Estimates, from a fitted model

# ML-estimated bulk modulus [GPa]; ML-estimated atomic volume [Å³/atom]; ML-estimated enthalpy of formation [eV/atom]; ML-estimated Debye temperature Θ_D [kelvins]; ML-estimated thermal conductivity [W/(m K)]
MnSn = 62 18.7 -0.09 295 8.5
PrRhGe₅ = 98 19.4 -0.54 285 10.8
Sc₆Pt₇Co₁₆ = 175 14.0 -0.49 316 14.8
SiC₁.₀₁₇B₀.₀₀₃Ge₀.₀₁₂ = 216 10.4 -0.35 1091 184
LiLa(MoO4)2 = 75 13.6 -2.5 337 2.49
BaMnSn = 31.6 31 -0.47 189 2.49
V₈Ir₇ = 275 13.7 -0.43 390 22.9
Mn₇Bi₁₀I₈O₁₈ = 43.8 20 -1.3 188 1.09
Si₆As₅ = 40.0 22 -0.16 329 13.2
Sr₂AlMoO₆ = 177 11.6 -3.0 577 4.86
Cu₄SnP₁₀ = 75 17.9 -0.17 416 3.86
NiAsP = 121 15.7 -0.36 425 8.5
Mg₂MnH₆ = 66 7.8 -0.27 683 4.00
rubidium hexabromoplatinate (Rb₂PtBr₆) = 13.9 32 -1.2 124 0.65
Ba₀.₁Mn₀.₉Cr₂O₄ = 193 10.9 -2.4 543 6.6
chromium sulfide chloride (CrSCl) (Pmmn) = 19.4 20 -1.2 290 7.3